A fitted model's guesses for real and hypothetical materials

Calculations on a Pt-on-Sn substitution (PtSn) in tritin tetraoxide (P2<sub>1</sub>/c) with ML-r2SCAN+rVV10, against HSE06's band edges yield a defect's deepest level, from the nearer band edge of 0.82 eV.